Surrogate-model predictions (not simulated directly).

compound	symmetry	case	theory	barrier height for migration [eV]
LiNbO3	R3c, No. 161	lithium diffusion via vacancies, ion charge: 1, path: the easiest	ML-r²SCAN on a learned potential's paths	1.25